| compound | theory | valence offset (film less substrate) [eV] |
|---|---|---|
| Pnma CsPbBr$_3$(010)/I$\bar{4}$3m Li$_3$NbO$_4$(110) junction | ML-r2SCAN+rVV10 with HSE06 band edges | 2.35 |
| Pnma Sn$_2$S$_3$(001)/Cc Cu$_2$GeS$_3$(010) junction | ML-r2SCAN+rVV10 with HSE06 band edges | -0.27 |
| C2/c Lu$_2$SiO$_5$(10$\bar{1}$)/Pm$\bar{3}$m BaZrO$_3$(110) junction | ML-r2SCAN+rVV10 with HSE06 band edges | -0.42 |
| P-62m CaP(10-10) on F-43m BP(111)A, fit 2 | ML-r2SCAN+rVV10 with HSE06 band edges | 0.15 |
| Fm$\bar{3}$m CaF$_2$(111)/R$\bar{3}$m Bi$_2$Te$_2$S(0001) junction | ML-r2SCAN+rVV10 with HSE06 band edges | -4.31 |
| P$\bar{3}$m1 MgBr$_2$(0001)/R$\bar{3}$ MgTiO$_3$(01$\bar{1}$2) junction, coincidence cell 2 | ML-r2SCAN+rVV10 with HSE06 band edges | -0.47 |
| P-3m1 ThCu2P2(10-11) on C2/c Y2MoO6(110) | ML-r2SCAN+rVV10 with HSE06 band edges | 2.93 |
| P4/nmm SrHCl(001)/Fd$\bar{3}$m MgAl$_2$O$_4$(110) junction | ML-r2SCAN+rVV10 with HSE06 band edges | 1.06 |